# Learned estimates of DFT results for known or invented materials

Compound, Theory, Remark, Mass density [g/cm3]
a-Ta2O5-Al2O3-ZrO2 (molar ratio 39.8:37.2:23), ML-r²SCAN+rVV10, a learned potential made the glass, 6.02
a-B2O3-BaO-SiO2-La2O3 (molar ratio 34.7:34.7:26.4:4.2), ML-r²SCAN+rVV10, a learned potential made the glass, 3.66
a-SnO2-MgO-In2O3-Y2O3 (molar ratio 70.8:16.9:7.9:4.5), ML-r²SCAN+rVV10, a learned potential made the glass, 6.18
amorphous Ti77Bi23 oxide, ML-r²SCAN+rVV10, a learned potential made the glass, 5.34
amorphous Fe66Si22Zr12 oxynitride with 34% N, ML-r²SCAN+rVV10, a learned potential made the glass, 4.71
a-Se38In36Ba26, ML-r²SCAN+rVV10, a learned potential made the glass, 5.45
amorphous Fe83W7C10, ML-r2SCAN, a learned potential made the glass, 8.63
amorphous As61Te39, ML-r²SCAN+rVV10, a learned potential made the glass, 5.24
a-Sb56S44, ML-r²SCAN+rVV10, a learned potential made the glass, 4.73
a-Si0.79Ta0.21O0.9N0.8, ML-r²SCAN+rVV10, a learned potential made the glass, 4.25
a-TiO2-ZrO2-Al2O3-Lu2O3 (molar ratio 51.2:29.8:10.7:8.3), ML-r²SCAN+rVV10, a learned potential made the glass, 5.08
amorphous Si87N13 oxynitride with 77% N, ML-r²SCAN+rVV10, a learned potential made the glass, 3.15
amorphous Co69Zr31 oxynitride with 5% N, ML-r²SCAN+rVV10, a learned potential made the glass, 5.58
a-Si0.9Mg0.1O0.6N0.87, ML-r²SCAN+rVV10, a learned potential made the glass, 2.83
Co62P21Si10Ta7 amorphous alloy, ML-r2SCAN, a learned potential made the glass, 8.56
a-Se59Ge25Ga8Te8, ML-r²SCAN+rVV10, a learned potential made the glass, 4.43
a-SiO2-Y2O3-Al2O3 (molar ratio 68.4:22.4:9.2), ML-r²SCAN+rVV10, a learned potential made the glass, 3.50
a-Nb2O5-La2O3-ZrO2-HfO2 (molar ratio 31.5:26:33.1:9.4), ML-r²SCAN+rVV10, a learned potential made the glass, 5.68
amorphous Hf65Nb26Si9 oxide, ML-r²SCAN+rVV10, a learned potential made the glass, 7.36
a-Te70Mg24Se6, ML-r²SCAN+rVV10, a learned potential made the glass, 5.10
amorphous Ti67Ta16Si17, ML-r2SCAN, a learned potential made the glass, 6.54
amorphous Ti43B40Ta17 oxide, ML-r²SCAN+rVV10, a learned potential made the glass, 4.08
a-Si0.74Mg0.17B0.09O1.34N0.29, ML-r²SCAN+rVV10, a learned potential made the glass, 2.49
amorphous Al58Si25Ti11Hf6 oxide, ML-r²SCAN+rVV10, a learned potential made the glass, 3.45
a-Al2O3-La2O3-SiO2 (molar ratio 32:24.2:43.8), ML-r²SCAN+rVV10, a learned potential made the glass, 4.11
amorphous As8Te92, ML-r²SCAN+rVV10, a learned potential made the glass, 5.70
a-TiO2-La2O3-SrO-HfO2 (molar ratio 78.9:11.1:6.7:3.3), ML-r²SCAN+rVV10, a learned potential made the glass, 4.74
a-Te55Ge26Se19, ML-r²SCAN+rVV10, a learned potential made the glass, 5.11
amorphous In47Sn33Ni14Ti6 oxide, ML-r²SCAN+rVV10, a learned potential made the glass, 6.53
a-Al0.93Ba0.07O0.69N0.52, ML-r²SCAN+rVV10, a learned potential made the glass, 3.35
amorphous Si62La28Mo5B5 oxide, ML-r²SCAN+rVV10, a learned potential made the glass, 3.77
amorphous Ta53Pb47 oxide, ML-r²SCAN+rVV10, a learned potential made the glass, 8.09